Machine-learning estimates for real and hypothetical materials.

[ML-r2SCAN] orthorhombic Co6B3N (space group No. 52) (remark: without LO-TO splitting): top optical phonon = 759 cm-1
[ML-RPBE] Ti3Ga2Mo6N14 (space group Pmmm), (001) surface: adsorption energy of H by RPBE = -0.86 eV
[ML-r²SCAN+rVV10] cubic Ag3Ge5As6 (space group No. 217), interchange of one Ag atom and one Ge atom, charge: 0: energy to exchange two nearby atoms = 1.56 eV
[ML-r²SCAN with HSE06 band edges] Fe3Si on Si(111), with segregated C (remark: this method failed a lab check): electron barrier = 0.49 eV
[ML-r2SCAN] PtPd2Ag (space group I4/mmm): estimated band gap = 0.00 eV
[ML-r2SCAN] orthorhombic AgCaSi2 (space group No. 63), interchange of one Ca atom and one Ag atom, charge: 0: energy to exchange two nearby atoms = 1.96 eV
[ML-r2SCAN] monoclinic BeNa2B2O5 (space group No. 15): electronic permittivity = 2.40
[ML-HSE06 with spin–orbit coupling] junction between In0.1875Ga0.8125As and In0.0625Ga0.9375As, coherently strained to (001)-oriented GaAs0.8125P0.1875 (remark: this method failed a lab check): hole barrier from the first layer into the second = 0.05 eV
[ML-r2SCAN] tetragonal Hg2Ba5C(001) (space group No. 139): work function = 2.63 eV
[ML-r²SCAN+rVV10] Ag (111) coating on B-terminated MgB2 (0001) (remark: this method failed a lab check): work of separation = 2.74 J/m²
[ML-r2SCAN] hexagonal Cu6TiGe6(0001) (space group No. 191): work function = 4.86 eV
[ML-r²SCAN+rVV10] rhombohedral SnIn2Sc2Y6K8S21 (space group No. 166): estimated band gap = 1.20 eV
[ML-r2SCAN] Na2CeF6 (space group Immm): hole mass = 4.8 m_e
[ML-r2SCAN] orthorhombic CuY2KSe4 (space group No. 63): mean electron mass = 0.64 m_e
[ML-HSE06 with spin–orbit coupling] junction between AlP and In0.5Ga0.5P, coherently strained to (001)-oriented AlAs0.9375P0.0625 (remark: this method failed a lab check): hole barrier from the first layer into the second = -0.42 eV
[ML-r2SCAN] ScNi/Ga2AsP (110) Schottky junction: interface energy = -0.77 J/m²